Estimates, from a fitted model

# ML-estimated formation enthalpy [eV/atom]; ML-estimated volume per atom [Å³/atom]; ML-estimated room-temperature thermal conductivity [W/(m K)]; ML-estimated bulk modulus [gigapascals]
Na2Sn6O13, -1.95 12.15 5.6 149
TaI5, -0.47 38.6 0.69 11.2
Li3WN3, -0.76 11.48 4.69 63
ZnRu4Fe3 [R-3m, rhombohedral], -0.01 13.13 22.8 222
Cs9O2, -0.62 74.4 1.81 4.05
Fe(AsS2)2 [Pnma], -0.31 20.5 2.04 32.3
Li9NO3 [Pm-3m, cubic], -1.52 8.89 4.69 66
Sn2NF5, -2.06 14.56 2.42 40.4
Li15.599Na0.821Si4, -0.24 16.53 1.59 28.0
Ru2Pb2O7, -1.16 12.75 2.67 140
YbAu5, -0.39 19.06 62 127
CsPrI4, -1.72 46.6 0.398 11.3
La5Ru2, -0.27 29.6 0.73 43.0
VS0.9387O0.1043, -1.25 14.11 4.89 118
Na2MgH4 [Pnma, orthorhombic], -0.29 12.48 4.54 29.2
La7Y3Zn23Ni2, -0.40 20.5 12.0 68
YHfF7, -4.21 15.03 3.25 57
Ta2TeI14, -0.36 40.5 0.60 10.8
Li2HoCl5, -2.36 22.1 1.10 26.9
Sc3Bi, -0.56 23.8 4.02 64
ILa12N7Se10, -1.99 24.5 1.96 66
CdGe2TeSe4, -0.37 27.8 0.77 27.7
KRhOF2, -1.93 13.48 3.14 77
NaTlF4, -2.30 13.10 1.72 62
Ba2Ga, -0.33 41.8 0.73 17.6
KCuClO, -1.41 20.4 2.65 27.3
CuIn3.98Sn0.02, -0.04 23.1 42.0 52
Ag8SiSe6, -0.23 21.9 0.247 48.0